formula, symmetry, system, theory, remark, result
"interface of SrGeO3 with SrZrO3, coherently strained to (001)-oriented GdScO3", -, -, an ML model of a dielectric-dependent hybrid + SOC, this method failed a lab check, VBM of SrGeO3 relative to SrZrO3 0.57 eV
monolayer MoSe2 on TaN(100), -, -, ML-r²SCAN+rVV10, -, unrelaxed W_sep 1.36 J/m^2
"interface of In0.3125Al0.6875As0.1875P0.8125 with Ga0.375In0.625P, coherently strained to (001)-oriented GaAs", -, -, ML-HSE06 + SOC, this method failed a lab check, CBM of In0.625Ga0.375P relative to In0.3125Al0.6875As0.1875P0.8125 -0.04 eV
single-layer α-In2Se3 (tetrahedral In down) on an Y(0001) electrode, -, -, ML-r²SCAN+rVV10, -, unrelaxed W_sep 5.78 J/m^2
Ca2Ta8O11, I4/mmm, -, ML-r²SCAN, -, shear modulus 127 GPa
SrTiGe2O7, C2, -, ML-r²SCAN, -, conduction-band effective mass 10.3 m_0
Hf2Ga3 on AlN(0001), -, -, ML-r²SCAN, -, interfacial energy 2.07 J/m^2
Bi2Se3, C2/m, Ni on Bi's site, ML-r²SCAN+rVV10 with HSE06 band edges, further charges may be stable, (-1/0) defect level above the top of the valence band 0.34 eV